Estimates, from a fitted model

ML-estimated H_V [GPa]
Mo17Sn31 = 3.8
Ti0.96W0.04C = 30
Gd3La5O12 = 6.1
TbW12 = 8
Fe0.97Sb1.99As0.019P0.001O4 (P42/mbc) = 2.6
Ta0.9Zr0.1C0.94 (Fm-3m) = 23
ordered In1.5Ga0.5S3 (Cmc21) = 3.1
Bi2CuS4 = 1.3
Nb1.8Ni1.2 = 9
O5Pb2Se = 1.8
N17Si4 = 5.5
Ag3BiSe3 = 0.9
Pt0.98I0.02 = 0.72
AsMoNbVW = 7.5
EuInSb = 2.0
FePTi = 11